These calculated values have been blurred a little, so none is exact.

Method: approximate HSE06 + SOC; property: barrier height for electrons going from ZnS$_{0.625}$Te$_{0.375}$ to Hg$_{0.125}$Zn$_{0.875}$Se; structure: the ZnTe$_{0.375}$S$_{0.625}$/Zn$_{0.875}$Hg$_{0.125}$Se heterojunction, (001) orientation, at the in-plane lattice constant of GaAs; value: about -0.24 eV.
This section concerns the AlSb/Ga$_{0.3125}$Al$_{0.6875}$Sb heterojunction, (001) orientation, at the in-plane lattice constant of Al$_{0.5625}$Ga$_{0.4375}$Sb, whose barrier height for electrons going from AlSb to Al$_{0.6875}$Ga$_{0.3125}$Sb in approximate HSE06 + SOC is -0.1 eV.
Property: barrier height for electrons going from In$_{0.0625}$Ga$_{0.9375}$As to In$_{0.8125}$Al$_{0.1875}$As$_{0.0625}$P$_{0.9375}$; system: In0.0625Ga0.9375As/In0.8125Al0.1875As0.0625P0.9375 on In0.0625Ga0.9375As(001); approximate HSE06 + SOC value: -0.04 eV.
Our approximate dielectric-dependent hybrid + SOC estimate of the barrier height for electrons going from KTa$_{0.75}$Nb$_{0.25}$O$_3$ to KNbO$_3$ for the KNb$_{0.25}$Ta$_{0.75}$O$_3$/KNbO$_3$ heterojunction, (001) orientation, at the in-plane lattice constant of SrTiO$_3$ (remark: this method failed a lab check: barrier for electrons) is about -0.4 eV.
